Predictions of a model fitted to DFT for materials that may not exist (not simulated directly):

BrNb4 (I4/mmm, No. 139) was studied in ML-r2SCAN, where its elastic stiffness C12 equals 93 GPa. the Ba-Pt-Mg-In compound Ba2Pt3MgIn4 (P-4m2, No. 115) was studied in ML-r2SCAN, where its interband contribution to ε2 at 5 eV equals 5.17.